Surrogate-model predictions

At the ML-hybrid DFT (HSE06) level, the Na_{Ga}–C_{O} center in beta-Ga₂O₃ (C2/m) shows a binding energy (positive if they attract) (C_O(0) + Na_Ga(-2) → C_O–Na_Ga(-2)) of -0.55 eV. According to ML-estimated hybrid DFT (HSE06), the S_{O}–Mg_{Al} center in α-Al₂O₃ (R-3c) has a binding energy (positive if they attract) (Mg_Al(-1) + S_O(0) → Mg_Al–S_O(-1)) of 0.01 eV.